Estimated by a model fitted to DFT

hexagonal GaN, substitutional Lu on the Ga site next to Be at an interstitial site / estimated HSE / E_bind ((Lu_Ga–Be_i)^•• formed from Lu_Ga^× + Be_i^••, positive if bound): 0.36 eV
diamond cubic Si in #227, Co at an interstitial site next to Co at an interstitial site / ML-estimated HSE / E_bind ((Co_i–Co_i)^•• formed from Co_i^• + Co_i^•, positive if bound): -0.26 eV
HfZrO4 in Pc, Al on Hf's site next to Si on Zr's site, an ordered alloy / surrogate HSE (remark: shallow levels aren't counted) / (2+/+) double donor level above the valence band: 0.63 eV
ZrO2 in #137, As interstitial migration, tetragonal, net charge +5 / ML-estimated HSE / migration barrier: 2.66 eV
α-Al2O3 in R-3c, Ca on Al's site next to interstitial Al / ML-estimated HSE / E_bind ((Ca_Al–Al_i)′′ formed from Ca_Al′ + Al_i′, positive if bound): 0.46 eV
HfO2 in #29, O on the Hf site next to a vacancy on the Hf sublattice / ML-predicted HSE (remark: shallow levels aren't counted) / (3-/4-) transition level above the valence band: 2.21 eV
AlN in #186, V_N-mediated Cl_N diffusion, wurtzite, triply positive / surrogate HSE / migration barrier: 4.64 eV
h-BN in #194, substitutional Ni on the B site next to a native N interstitial / ML-predicted HSE (remark: shallow levels aren't counted) / (+/0) donor level above the valence band: 1.05 eV